Approximate values from a learned model for possibly hypothetical materials (not simulated directly):

At the ML-r2SCAN+rVV10 level, the (10-10) surface of Ra2PBr [P63mc] shows an ionization potential of 2.84 eV.
At the ML-r2SCAN meta-GGA level, the (001) surface of HgSiSe3 [Pnma] shows an ionization potential of 5.81 eV.